Estimates from a network trained on simulations for known or invented materials (not simulated directly).

Task: estimate the ML-DFT-r2SCAN result for MnSi3 in Pm-3m.
Answer: reflectance (450 nm) 52.7 %

Q: What does ML-DFT-r2SCAN give for TiNb3In3Ir3 in C2?
A: The interband ε2 (1.5 eV) is 25.5.

Task: estimate the ML-r2SCAN+rVV10 result for CsLaMgTe3 in Cmcm.
Answer: estimated least direct gap with spin-orbit coupling 2.14 eV

Task: estimate the ML-DFT (LDA) result for a neutral C monovacancy (v_C) in MgV2C2 in R-3m.
Answer: change of the net moment by a vacancy -0.001 μB

Q: What does ML-DFT-r2SCAN give for Te3Sr4Mg in I4/mmm?
A: The density is 4.20 g/cm³.

Task: estimate the ML-DFT-r2SCAN result for SrCu2S3 in Immm.
Answer: highest plasma frequency 4.73 eV

Q: What does ML-r2SCAN+rVV10 give for KMg2Hg2As3 in R-3m?
A: The distance to the next valence band is 0.000 eV.

Q: What does ML-DFT-r2SCAN give for MgBe4Se5 in P42/nmc?
A: The cohesive energy is 3.92 eV/atom.

Q: What does ML-DFT-r2SCAN give for Y2MnZn in Amm2?
A: The absorption of a small sphere in water (400 to 700 nm) is 26.0 μm²/μm³.

Q: What does ML-r2SCAN+U give for Ba2BiUO6 in Fm-3m?
A: The distance to the next conduction band of its spin is 0.00 eV.

Task: estimate the ML-r2SCAN with HSE06 band edges result for Si on P's site in CdP2 in I4122 (in the growth that favours it most) (remark: further charges may be stable).
Answer: formation energy with Fermi level at valence band top (charge -1) 2.23 eV

Task: estimate the ML-DFT-r2SCAN result for monobasic potassium phosphate (KH2PO4) in Fdd2.
Answer: vibrational free energy (50 K) 136.2 meV/atom